Machine-learning estimates, not calculations

Pm-3m LaZn (100)/P-3c1 Mg4Nb2O9 (0001) stack by ML-r²SCAN+rVV10 (remark: this method failed a lab check: work of separation) => work of separation 1.4 J/m²
P-3m1 Ag2F (01-11)/C2/m TiO (20-1) stack by ML-r²SCAN+rVV10 => work of separation 2.6 J/m²
Pm-3m TaIr3 (100)/P21/m ZrTe3 (10-1) stack by ML-r²SCAN+rVV10 => work of separation 2.9 J/m²
Ibam Ba2ZnBi2 (010)/Fm-3m ScN (100) stack by ML-r²SCAN+rVV10 => work of separation 0.6 J/m²
P63/mmc Os(0001) on I4/mmm ZrH2(101) by ML-r²SCAN+rVV10 => work of separation 3.6 J/m²
P21/c Pd7Se2 (10-1)/Pm-3m TmMg (100) stack by ML-r²SCAN+rVV10 => work of separation 4.2 J/m²
Cmcm ZrSi (001)/Pnma YAlO3 (100) stack by ML-r²SCAN+rVV10 (remark: this method failed a lab check: work of separation) => work of separation 2.1 J/m²
R-3m CdCN2 (01-12)/P42/mnm GeO2 (110) stack by ML-r²SCAN+rVV10 => work of separation 0.8 J/m²
Fd-3m LaMg2 (110)/Pm-3m SmRh (110) stack by ML-r²SCAN+rVV10 => work of separation 2.3 J/m²
P-3m1 Ag2BaS2 (0001)/P3121 Se (10-10) stack by ML-r²SCAN+rVV10 => work of separation 0.5 J/m²
Pm-3m LaMg (110)/P42/mnm SnO2 (110) stack by ML-r²SCAN+rVV10 (remark: this method failed a lab check: work of separation) => work of separation 3.2 J/m²
I4/mmm Bi2O2Te (101)/P-3m1 Pr2O3 (0001) stack by ML-r²SCAN+rVV10 => work of separation 0.7 J/m²
R-3 TiNb3O6 (10-11)/Immm Sr2PdO3 (001) stack by ML-r²SCAN+rVV10 => work of separation 1.6 J/m²
I4/mmm VNi3 (001)/Pa-3 RuS2 (100) stack by ML-r²SCAN+rVV10 (remark: this method failed a lab check: work of separation) => work of separation 3.4 J/m²
Immm V3B4(001) on P-3m1 Ag2F(01-11) by ML-r²SCAN+rVV10 => work of separation 3 J/m²
Im-3m Ta(100) on Fm-3m LaS(100) by ML-r²SCAN+rVV10 => work of separation 1.9 J/m²